These calculated values have been blurred a little, so none is exact

Task: estimate the approximate r2SCAN meta-GGA result for migration of the Ca interstitial in GeO2 in P3_121 (α-quartz, charge state +2).
Answer: [0 0 1] migration barrier 0.85 eV

Q: What does approximate r2SCAN meta-GGA give for Mo migration by the interstitial mechanism in Al2O3 in R-3c (corundum, charge +2, unpaired electrons: 2) (remark: 1 of the search's elastic bands or relaxations gave no result, which could hide a lower path)?
A: The [0 0 1] migration barrier is 3.24 eV.

Q: What does approximate HSE06 hybrid DFT give for S on P's site next to a vacancy of P in zinc-blende GaP in F-43m (remark: the host may rearrange around S_P–v_P(0); S_P–v_P can rearrange into a lower defect)?
A: The (2+/0) transition level above the valence band is 0.71 eV.

Task: estimate the approximate HSE06 hybrid DFT result for the Va_O–F_O center in rutile TiO2 in P4_2/mnm (remark: sensitive to the host's soft mode; F_O–v_O(+3) may not be converged).
Answer: (3+/+) transition level above the valence band 3.31 eV

Q: What does approximate HSE06 hybrid DFT give for Si_Hf in hafnon (HfSiO4)?
A: The (0/−) acceptor level above the valence band is 5.34 eV.

Task: estimate the approximate HSE06 hybrid DFT result for Sc on Hf's site next to Sc on Hf's site in monoclinic HfO2 in P21/c.
Answer: pairing energy (neutral defects, energy released on pairing) 1.01 eV

Task: estimate the approximate HSE06 hybrid DFT result for the N_O–Ge_Si center in α-quartz SiO2.
Answer: pairing energy (Ge_Si^{0} + N_O^{-} → (Ge_Si–N_O)^{-}, energy released on pairing) 0.45 eV

Q: What does approximate HSE06 hybrid DFT give for the Sb_Si–As_Si center in zinc-blende Si0.5Ge0.5 (an ordered alloy)?
A: The pairing energy (n-type limit, E_F = E_c, energy released on pairing) is -0.08 eV.

Task: estimate the approximate HSE06 hybrid DFT result for the Ti_Zr–F_O center in m-ZrO2.
Answer: pairing energy (neutral defects, energy released on pairing) 1.85 eV

Q: What does approximate HSE06 hybrid DFT give for a vacancy of Ca next to a vacancy of Ca in CaF2 in Fm-3m (remark: the host may rearrange around v_Ca–v_Ca(-2); v_Ca–v_Ca(-3) may not be converged)?
A: The (2−/3−) triple acceptor level above the valence band is 3.63 eV.

Task: estimate the approximate r2SCAN meta-GGA result for migration of the Ag interstitial in InP in F-43m (zinc-blende, charge state +1).
Answer: 3D migration barrier 0.3 eV

Task: estimate the approximate HSE06 hybrid DFT result for the P_Si–Ga_Si center in 4H-SiC.
Answer: pairing energy (neutral defects, energy released on pairing) 3.48 eV